ML estimates for materials that may not exist (not calculations):

ML-r²SCAN gives the (100) surface of La2Pt5Bi3 in Ibam an electron work function of 3.80 eV.
ML-r²SCAN predicts that crystalline HfWC2 on top of zirconia (remark: a learned potential made the glass) has a work per unit area to separate the interface without relaxation of 2.20 J/m2.